# Learned estimates of DFT results for materials that may not exist

| crystal | space group | case | theory | remark | result |
|---|---|---|---|---|---|
| Ta₆O (tantalum oxide) | P1̄ | O_Ta–Ta_O double antisite, charge: 0 | ML-r2SCAN | - | antisite pair formation energy (nearby sites) 4.81 eV |
| interface between Ce (001) and LiAlO₂ (100) (γ-LiAlO2 type) | - | - | ML-r2SCAN+rVV10 with HSE06 band edges | - | n-type SBH 1.33 eV |
| Ba-Sr-Ca-Zr compound Ba₁₅Sr₄₀Ca₉Zr₆ | P1 | - | ML-r2SCAN | - | incompressibility 12.7 GPa |
| KAuCO₃ | Ibca | Au_K–K_Au double antisite, charge: 0 | ML-r2SCAN+rVV10 | - | antisite pair formation energy (nearby sites) 2.45 eV |
| ZnO | F-43m | O vacancy | ML-DD-RSH-CAM | further charges may be stable | (-/0) thermodynamic transition level above the valence band edge 4.19 eV |
| Ga₀.₅₆₂₅Al₀.₄₃₇₅N/In₀.₁₂₅Al₀.₇₅Ga₀.₁₂₅N (substrate: In₀.₂₅Al₀.₇₅N(0001)) | - | - | ML-HSE06+SOC | this method failed a lab check | band offset CBM(second layer) − CBM(first layer) 0.01 eV |
| YIrGe₂ (yttrium iridium germanide) | Immm | neutral yttrium vacancy, Y-rich growth conditions | ML-r2SCAN | - | defect formation enthalpy ΔHf 4.16 eV |
| In₀.₃₁₂₅Ga₀.₆₈₇₅As₀.₂₅Sb₀.₇₅/Ga₀.₁₈₇₅In₀.₈₁₂₅P (substrate: InAs(001)) | - | - | ML-HSE06+SOC | this method failed a lab check | band offset CBM(second layer) − CBM(first layer) -0.09 eV |
| BaLaMg4Cu18 | P-6m2 | (10-10) surface | ML-r2SCAN | - | WF 3.24 eV |
| ZnAu2F8 | P21/c | S on F's site | ML-r2SCAN with HSE06 band edges | further charges may be stable | (0/+) thermodynamic transition level above the valence band edge 1.60 eV |
| ML WS₂ in contact with Ru (112̄0) | - | - | ML-r2SCAN+rVV10 | - | unrelaxed work of adhesion 1.78 J/m^2 |
| CuZn(110) on ZrO2(101) (tetragonal zirconia structure) | - | - | ML-r2SCAN+rVV10 | this method failed a lab check | work of separation W_sep 0.77 J/m^2 |
| nickel sesquioxide | Pnma | (101) face, from the bulk band edges | ML-r2SCAN+U | - | ionization energy 6.78 eV |
| C10H22N2O4Zn | C2/c | - | ML-r2SCAN+rVV10 | - | effective mass of electrons 2.9 m₀ |
| amorphous Al71B29 oxynitride with 5% N | - | - | ML-r2SCAN | a learned potential made the glass | static dielectric constant 7.19 |
| In₀.₅₆₂₅Al₀.₁₈₇₅Ga₀.₂₅P/Ga₀.₄₃₇₅In₀.₅₆₂₅P (substrate: GaAs(001)) | - | - | ML-HSE06+SOC | this method failed a lab check | band offset CBM(second layer) − CBM(first layer) -0.14 eV |
| Ag2GaAlS4 | I-4 | Ca on Ag's site | ML-HSE06 | further charges may be stable | (0/+) thermodynamic transition level above the valence band edge 2.73 eV |
| Hf-Al compound HfAl₂ | P6₃/mmc | (112̄0) face | ML-r2SCAN | - | surface formation energy 1.78 J/m^2 |
| K3CaSi4 | Pnma | (001) surface, from the bulk band edges | ML-HSE06 | - | ionization energy 2.34 eV |
| hexagonal ZnO (112̄0)/tetragonal SrS₂ (112) junction, coincidence cell 3 | - | - | ML-r2SCAN+rVV10 with HSE06 band edges | - | band offset VBM(film) − VBM(substrate) -1.99 eV |
| Cs₄CdCl₆ (cesium cadmium chloride) | R3̄c | (101̄1) face | ML-r2SCAN+rVV10 | - | surface formation energy 0.30 J/m^2 |
| LaAl₃Te₆ (lanthanum aluminum telluride) | P6̄2m | aluminum vacancy | ML-HSE06 | further charges may be stable | (-/0) thermodynamic transition level above the valence band edge 0.57 eV |
| MgSe0.625Te0.375/In0.875Al0.125As on In0.875Ga0.125P(110) | - | - | ML-HSE06+SOC | this method failed a lab check | band offset VBM(first layer) − VBM(second layer) -1.05 eV |
| UMoIr2 | I4/mmm | (001) surface | ML-RPBE | - | RPBE adsorption energy of O -1.18 eV |